Machine-learning estimates, not calculations

1. TiAl3(112) (I4/mmm)/ZrRh3(110) (Pm-3m) interface: ML-estimated r²SCAN+rVV10 separation work 4.7 J m-2
2. Rh(111)/B-terminated aluminium diboride-structured MgB2(10−14) interface: ML-estimated r²SCAN+rVV10 (remark: this method has passed no lab check, and failed one on pairs that react) ideal work of separation (W_sep) 3.96 J m-2
3. Co(10-11) (P6_3/mmc)/TeO2(101) (P4_12_12) interface: ML-estimated r²SCAN+rVV10 (remark: this method failed a lab check: work of separation) separation work 1.49 J m-2
4. I4/mmm SrGa4(112) on P42/m PdS(001): ML-estimated r²SCAN+rVV10 (remark: this method failed a lab check: work of separation) separation work 2.15 J m-2
5. P-6m2 LiPd(10-10) on Im-3m Cs(100): ML-estimated r²SCAN+rVV10 separation work 1.22 J m-2
6. R-3m Bi2Te3(0001) on P4/mmm TlAlF4(001): ML-estimated r²SCAN+rVV10 separation work 0.2 J m-2
7. I4/mcm Nb5Si3(110) on Fm-3m Ir(110): ML-estimated r²SCAN+rVV10 separation work 5.73 J m-2
8. NbIr(100) (P4/mmm)/Ca3AsN(100) (Pnma) interface: ML-estimated r²SCAN+rVV10 (remark: this method failed a lab check: work of separation) separation work 2.47 J m-2